Rough figures, taken from calculations and perturbed at random

monoclinic HfO2 [P21/c], C_O-In_Hf complex | approximate HSE06 | binding energy in the neutral charge state: 3.43 eV